Rough figures, taken from calculations and perturbed at random

approximate HSE06 hybrid DFT gives B on Mg's site next to F on O's site in MgO (Fm-3m) (remark: B_Mg–F_O can rearrange into a lower defect) a donor level (+1/0) below E_c of 1.02 eV.

approximate HSE06 hybrid DFT predicts that Ga on Sn's site next to Zn on Sn's site in rutile SnO2 (P42/mnm) (remark: the host may rearrange around Ga_Sn–Zn_Sn(0); the host may rearrange around Ga_Sn–Zn_Sn(-1)) has an acceptor level (0/−1) below E_c of 1.94 eV.

approximate HSE06 hybrid DFT predicts that N on O's site next to a vacancy of Sc in cubic Sc2O3 (Ia-3) has a transition level (0/−3) below E_c of 2.81 eV.

approximate HSE06 hybrid DFT gives the Si_Hf-Mg_Hf complex in o-HfO2 (Pca21, No. 29) (remark: some electrons of Mg_Hf–Si_Hf(-4) may be the host's own; Mg_Hf–Si_Hf(-4) may not be converged) a transition level (−3/−4) below E_c of 0.8 eV.